Estimated by a model fitted to DFT

I4/mcm Mo2B (211) on Pmc21 AlInN2 (100) [wurtzite (11-20)] | ML-predicted r²SCAN+rVV10 (remark: this method failed a lab check: work of separation) | W_sep 2.81 J/m^2